At the ML model of an optimally tuned hybrid with spin-orbit coupling level, HgAsIn [R3m] shows an estimated band gap of 0.39 eV.
According to ML-r²SCAN, a dilute solid solution of zinc in Al [Fm-3m] has a heat of solution from its element of 0.18 eV.